BaMn2SnS4 (P3121), Ba vacancy, in the growth that favours it most
functional: ML-r²SCAN with HSE06 band edges
remark: further charges may be stable
formation energy with Fermi level in mid gap: 0.56 eV